ML-r²SCAN gives the HfO2–largely disordered Ti3Sc interface, with 2 interfacial O atoms per nm² (remark: a learned potential made the glass) a work of separation W_sep without relaxation of 4.5 J/m^2.
ML-r²SCAN predicts that the HfO2–Mo3Al interface, with 7 interfacial O atoms per nm² (remark: a learned potential made the glass) has a work of separation W_sep without relaxation of 3.0 J/m^2.
ML-r²SCAN gives the SiO2–MoGa interface (remark: a learned potential made the glass) a work of separation W_sep without relaxation of 0.2 J/m^2.
ML-r²SCAN predicts that the HfSiO4–Pt3Os interface (remark: a learned potential made the glass) has a work of separation W_sep without relaxation of 0.8 J/m^2.
ML-r²SCAN predicts that the ZrO2–crystalline Mo3HfC4 interface (remark: a learned potential made the glass) has a work of separation W_sep without relaxation of 1.8 J/m^2.
ML-r²SCAN gives CoSn on amorphous HfSiO4 with 2 O/nm² between them (remark: a learned potential made the glass) a work of separation W_sep without relaxation of 0.7 J/m^2.
ML-r²SCAN predicts that NbFe3 on amorphous ZrO2 (remark: a learned potential made the glass) has a work of separation W_sep without relaxation of 3.0 J/m^2.
ML-r²SCAN gives the Al2O3–Pb3Bi interface (remark: a learned potential made the glass) a work of separation W_sep without relaxation of 0.2 J/m^2.
ML-r²SCAN predicts that the HfO2–PtY interface, with 4.5 interfacial O atoms per nm² (remark: a learned potential made the glass) has a work of separation W_sep without relaxation of 3.6 J/m^2.
ML-r²SCAN gives the HfSiO4–crystalline Hf interface (remark: a learned potential made the glass) a work of separation W_sep without relaxation of 3.1 J/m^2.
ML-r²SCAN gives Cu3Ca on amorphous ZrO2 (remark: a learned potential made the glass) a work of separation W_sep without relaxation of 2.4 J/m^2.
ML-r²SCAN predicts that the SiO2–Ca3Au interface (remark: a learned potential made the glass) has a work of separation W_sep without relaxation of 2.7 J/m^2.
ML-r²SCAN gives the SiO2–LuPt interface (remark: a learned potential made the glass) a work of separation W_sep without relaxation of 1.7 J/m^2.
ML-r²SCAN gives the ZrO2–largely disordered Zn3Ir interface (remark: a learned potential made the glass) a work of separation W_sep without relaxation of 1.5 J/m^2.
ML-r²SCAN gives the SiO2–TiMo interface (remark: a learned potential made the glass) a work of separation W_sep without relaxation of 2.9 J/m^2.
ML-r²SCAN predicts that CrSr on amorphous Al2O3 (remark: a learned potential made the glass) has a work of separation W_sep without relaxation of 2.4 J/m^2.
ML-r²SCAN predicts that the HfSiO4–Ta interface, with 4.5 interfacial O atoms per nm² (remark: a learned potential made the glass) has a work of separation W_sep without relaxation of 1.9 J/m^2.
ML-r²SCAN predicts that the Al2O3–RhZn interface (remark: a learned potential made the glass) has a work of separation W_sep without relaxation of 1.1 J/m^2.
ML-r²SCAN gives the Al2O3–Ba3Ag interface (remark: a learned potential made the glass) a work of separation W_sep without relaxation of 2.3 J/m^2.
ML-r²SCAN predicts that Ta3Pt on amorphous Al2O3 with 2 O/nm² between them (remark: a learned potential made the glass) has a work of separation W_sep without relaxation of 2.8 J/m^2.
ML-r²SCAN predicts that AgPb on amorphous ZrO2 (remark: a learned potential made the glass) has a work of separation W_sep without relaxation of 0.2 J/m^2.
ML-r²SCAN gives Re3Ta on amorphous ZrO2 (remark: a learned potential made the glass) a work of separation W_sep without relaxation of 3.3 J/m^2.
ML-r²SCAN predicts that the Al2O3–CdRh interface (remark: a learned potential made the glass) has a work of separation W_sep without relaxation of 0.7 J/m^2.
ML-r²SCAN gives the HfO2–crystalline Mo3NbN4 interface (remark: a learned potential made the glass) a work of separation W_sep without relaxation of 2.2 J/m^2.